Neural-network predictions for possibly hypothetical materials

Within ML-r2SCAN, CsGa₂H₁₁K₂Zn (No. 148) is found to have a valence-band hole effective mass of 3.0 m_e.

Within ML-r2SCAN, BaLi₂O₇P₂ (No. 155) is found to have a valence-band hole effective mass of 5 m_e.

Within ML-r²SCAN+U, O₁₀P₂PbV₂ (No. 5) is found to have a valence-band hole effective mass of 6 m_e.

Within ML-r2SCAN, Ba5V3O13 (R3m) is found to have a valence-band hole effective mass of 11 m_e.

C₁₂H₁₀Co₂O₁₁S₂ (No. 15) was studied in ML-r²SCAN+rVV10, where its valence-band hole effective mass equals 12 m_e.

CsRbSiOSeS (C2/m) was studied in ML-r²SCAN+rVV10, where its valence-band hole effective mass equals 4 m_e.

Within ML-r2SCAN, S₈Sr₃V₂ (No. 2) is found to have a valence-band hole effective mass of 1.8 m_e.

O₆SnSrY₂ (No. 13) was studied in ML-r2SCAN, where its valence-band hole effective mass equals 3 m_e.